ZnSe(001)–NiSb interface / ML-r2SCAN / energy per unit interface area 1.0 J/m^2
ZnSe [P63/mmc], N on Se's site / ML-r2SCAN+rVV10 with HSE06 band edges (remark: further charges may be stable) / trap level E_t − E_v (0/-) 0.0 eV
Cu2HgCl4 [P-421m, #113] / ML-r2SCAN+rVV10 / bulk modulus 33 GPa
gold, dilute-limit Bi incorporation / ML-r2SCAN / enthalpy of dissolution of the solute from its elemental form 0.7 eV
Sc4NiIr2Zn [P2, #3] / ML-r2SCAN / bulk modulus 130 GPa
KTiO3 [P4mm, #99], (101) face, from the bulk band edges / ML-HSE06 / ionisation energy 5.9 eV
C16H12K2O6 [P21/c, #14], point defect Cl_O / ML-DD-RSH-CAM (remark: further charges may be stable) / trap level E_t − E_v (+/0) 3.8 eV
amorphous As–Te–Se–S (29 at.% As, 48 at.% Te, 6 at.% Se and 17 at.% S) / an ML model of a learned potential / density 4.9 g cm⁻³
Sb(0001)–monolayer SnSe2 interface / ML-r2SCAN+rVV10 with HSE06 band edges (remark: this method failed a lab check) / n-type barrier height 0.1 eV
film of BaZrO3(110) on KLuS2(0001) / ML-r2SCAN+rVV10 with HSE06 band edges / valence-band edge of the film above that of the substrate -3.7 eV
Si(110)–CoGa3 interface / ML-r2SCAN / energy per unit interface area 0.8 J/m^2
platinum, dilute-limit Mn incorporation / ML-r2SCAN / enthalpy of dissolution of the solute from its elemental form -2.2 eV
Y3Hf3Cu3Ir2W4 [I-4m2, #119] / ML-r2SCAN / ω_p 2.7 eV
Ti2AlC(0001)/Si2N2O(110) interface, lattice match 2 / ML-r2SCAN+rVV10 with HSE06 band edges (remark: this method failed a lab check) / n-type barrier height 2.9 eV
monolayer Sb2Te3 on NiAl(110) / ML-r2SCAN+rVV10 / work of separation without relaxation 1.0 J/m^2
amorphous As53S47 / an ML model of a learned potential / density 3.3 g cm⁻³
Pb0.5Ba0.5ZrO3/LaScO3 heterostructure on a (001) PbZr0.25Hf0.75O3 substrate / an ML model of a dielectric-dependent hybrid+SOC (remark: this method failed a lab check) / valence-band edge of the first layer above that of the second layer 0.5 eV
R-3m Bi2Se3(0001) on I222 Ag2BaSnSe4(100) / ML-r2SCAN+rVV10 (remark: this method failed a lab check) / interface separation energy 0.2 J/m^2
amorphous Hf85La15 oxynitride with 13% N / ML-r2SCAN (remark: a learned potential made the glass) / static dielectric constant 21
MgTiCu [P4/nmm], (210) surface / ML-r2SCAN / work function φ 3.8 eV
CaGa2Ge2 [P-3m1, #164], (10-11) face / an ML model of the study of adsorption in HSE06 (starting from r2SCAN's structures) / HSE06-calculated hydrogen adsorption energy ΔE_H 0.1 eV
a-HfO2 with an AuCu metal gate / ML-r2SCAN (remark: a learned potential made the glass) / ideal work of separation with unrelaxed surfaces 0.9 J/m^2
Se10H16Li4N2O10 [P-1, #2] / ML-HSE06 / high-frequency dielectric constant 3.3
CaGe2B2O8 [Pnma, #62] / ML-HSE06 / high-frequency dielectric constant 2.8